Task: estimate the ML-DFT-PBEsol result for the (001) face of FeY$_{2}$Ge$_{4}$ (Amm2, orthorhombic).
Answer: surface energy per unit area 1.23 J/m2

Task: estimate the ML-DFT-r2SCAN result for Mg$_{2}$Y$_{4}$Te$_{7}$S (Fd$\bar{3}$m, cubic).
Answer: E$_{f}$ -1.58 eV per atom

Task: estimate the ML-r²SCAN+rVV10 result for Bi$_{4}$Y$_{3}$Ca (P2/c, monoclinic).
Answer: plasma frequency ω$_{p}$ 2.82 eV

Q: What does ML-DFT-HSE06 give for As incorporated on the S sublattice (AsS) in Ge$_{2}$SeS (P2$_{1}$/m, monoclinic) (remark: further charges may be stable)?
A: The charge-state transition level (0/-1) referenced to the VBM is 0.22 eV.